ML-r2SCAN+rVV10 with HSE06 band edges predicts that Pbca ZnAs(001) on I4/mmm CaO2(001) has a CBM of ZnAs relative to CaO2 of -1.90 eV.
ML-r2SCAN+rVV10 with HSE06 band edges predicts that a Cu2O(110) [Pn-3m]/Ba3W2O9(01-12) [R-3c] heterostructure has a CBM of Cu2O relative to Ba3W2O9 of -0.10 eV.
ML-r2SCAN+rVV10 with HSE06 band edges predicts that a Ca2Ge(001) [Pnma]/CdS(11-20) [P6_3mc] heterostructure has a CBM of Ca2Ge relative to CdS of 0.64 eV.
ML-r2SCAN+rVV10 with HSE06 band edges predicts that a Na3P(10-10) [P6_3/mmc]/PbTiO3(100) [P4mm] heterostructure has a CBM of Na3P relative to PbTiO3 of 0.15 eV.
ML-r2SCAN+rVV10 with HSE06 band edges gives a NaAlF4(010) [Cmcm]/Cu3TaS4(100) [P-43m] heterostructure a CBM of NaAlF4 relative to Cu3TaS4 of 1.88 eV.
ML-r2SCAN+rVV10 with HSE06 band edges gives a KF(100) [Fm-3m]/CaHI(001) [P4/nmm] heterostructure, coincidence cell 2 a CBM of KF relative to CaHI of 3.22 eV.
ML-r2SCAN+rVV10 with HSE06 band edges predicts that a RbErO2(10-14) [R-3m]/TmN(100) [Fm-3m] heterostructure (remark: 4f levels left out) has a CBM of RbErO2 relative to TmN of 1.45 eV.
ML-r2SCAN+rVV10 with HSE06 band edges predicts that an InSb(100) [F-43m]/RhN(0001)A [P6_3mc] heterostructure has a CBM of InSb relative to RhN of -0.73 eV.
ML-r2SCAN+rVV10 with HSE06 band edges gives an In2Ge2O7(010) [C2/m]/Ga2AsP(112) [P-4m2] [zincblende (110)] heterostructure a CBM of In2Ge2O7 relative to Ga2AsP of -0.92 eV.
ML-r2SCAN+rVV10 with HSE06 band edges gives I4/mmm Ca4As2O(001) on Fm-3m SnF3(100) a CBM of Ca4As2O relative to SnF3 of 0.91 eV.
ML-r2SCAN+rVV10 with HSE06 band edges predicts that Fm-3m PbS(100) on I-42d CuGaS2(101) has a CBM of PbS relative to CuGaS2 of -1.29 eV.
ML-r2SCAN+rVV10 with HSE06 band edges predicts that a Lu2Ti2O7(100) [Fd-3m]/CuBS2(101) [I-42d] heterostructure has a CBM of Lu2Ti2O7 relative to CuBS2 of -0.76 eV.
ML-r2SCAN+rVV10 with HSE06 band edges gives a NdAlO3(01-12) [R-3c]/BeSe(110) [F-43m] heterostructure (remark: 4f levels left out) a CBM of NdAlO3 relative to BeSe of 0.26 eV.
ML-r2SCAN+rVV10 with HSE06 band edges predicts that an AgInS2(110) [I-42d]/CuBr(110) [F-43m] heterostructure has a CBM of AgInS2 relative to CuBr of -1.17 eV.
ML-r2SCAN+rVV10 with HSE06 band edges predicts that a LaCuOSe(101) [P4/nmm]/Ca4Al6O13(100) [I-43m] heterostructure has a CBM of LaCuOSe relative to Ca4Al6O13 of 0.10 eV.
ML-r2SCAN+rVV10 with HSE06 band edges gives P63/mmc InGaO3(11-20) on R-3m KHoS2(0001), fit 2 (remark: 4f levels left out) a CBM of InGaO3 relative to KHoS2 of -2.61 eV.